Neural-network predictions for known or invented materials.

At the ML-r²SCAN level, amorphous SiO₂/HfO₂ with a mixed-oxide dipole layer (50% Al, 50% Yb) (remark: a learned potential made the glass; this method failed a lab check; the HfO2 is largely crystalline) shows a threshold-voltage change (ΔVTH) of -0.084 V.